All results below come from a machine-learned surrogate that estimates what the named method would give; none is a calculation or measurement. Some random noise has been added.

Within the estimated HSE approximation, the binding energy (positive if they attract) (between neutral defects) for Br on Ge's site next to Mn on Si's site in zinc-blende SiGe (F-43m, an ordered alloy) takes the value about 2.39 eV.
In estimated HSE, the binding energy (positive if they attract) (between neutral defects) associated with the complex formed by an interstitial Hf atom and Co replacing Ti in tetragonal strontium titanium trioxide is 6.76 eV.
System: the Si_N–Cr_Ga pair in gallium nitride (GaN); functional: estimated HSE; E_bind (energy cost of separating the pair) for neutral defects: 1.1 eV.
For Mg occupying one Si site at the interface between ZrVSi and Si(110) (remark: an idealized interface), the estimated r²SCAN dopant segregation energy (positive if the dopant prefers the semiconductor interior to every interface site) is about -3.1 eV.
[estimated r²SCAN] The work of separation for Au(001) on ReB2(10-10) with S impurities at 1.1e15 cm⁻² where the two meet (remark: not checked against measurements) is about 0.5 J/m^2.
In the estimated r²SCAN description of Tl on Ge(100) with one Mn atom in an interstitial position at the interface (remark: an idealized interface), the segregation energy (negative when the best interface site is more stable than a site inside the semiconductor) is -1.3 eV.
Within estimated HSE, the pairing energy for neutral defects (positive = bound) for Au in an interstitial position neighboring a F substitutional on N in wurtzite gallium mononitride (P6_3mc) comes to 3.0 eV.
The estimated r²SCAN result for the relaxed film-substrate work of separation of an overlayer of Ag(111) on Si-terminated V3Si(111) with an amount of O equivalent to 0.94 ML at the buried interface (remark: not checked against measurements) is about 0.46 J/m^2.
Estimated r²SCAN puts the minimum segregation energy (interface minus semiconductor interior, at the most favourable site) for the Na interstitial placed at the Al-on-Si(111) interface (remark: an idealized interface) at about -1.7 eV.
What does estimated HSE give for the pairing energy (neutral pair from neutral constituents, positive if bound) of an In_La-V_La pair in rhombohedral LAO? 0.0 eV.
The estimated r²SCAN functional places the segregation energy for an interstitial Fe atom at the junction of ScB2 (relaxed from COD 1510831) and Si(100) (remark: an idealized interface) at -2.7 eV.
